A machine-learned model estimated all of the following values to approximate the stated functional; they are not calculations or measurements. Some random noise has been added.

Result for the interface between Cu(111) and rutile-type MgF2(110) containing 6.7 atoms of Al per square nanometre (remark: not checked against measurements), ML-estimated r2SCAN level, relaxed work of separation (cost per unit area of detaching the film, with the impurity on the more favourable face): about 0.6 J/m².
Applied to an overlayer of Sc(0001) on In2O3(110) (bixbyite structure) with an amount of F equivalent to 1.20 ML at the buried interface (remark: not checked against measurements), ML-estimated r2SCAN gives the work of separation after relaxation as about 4.5 J/m².
Estimated relaxed work of separation (impurity left on the energetically preferred surface) for Au(111) on B-ended ReB2(0001) (rhenium diboride structure) with 1/4 ML of C where the two meet (remark: not checked against measurements) (ML-estimated r2SCAN): about 0.2 J/m2.
With the ML-estimated r2SCAN functional, the relaxed work of separation (cost per unit area of detaching the film, with the impurity on the more favourable face) for an overlayer of Pb(111) on Nb-ended aluminium diboride-type NbB2(0001) with Mn at an areal density of 4.0 nm^-2 at the buried interface (remark: not checked against measurements) works out to 2.6 J/m².
The relaxed work of separation that ML-estimated r2SCAN+rVV10 assigns to a layer of CuZn(110) on a substrate of MgO(110) (rock salt structure) with a sheet density of 9.4e14 B atoms per cm² sandwiched between them (remark: this method failed a lab check: a work of adhesion's change between two substrates) is 2.20 J/m2.
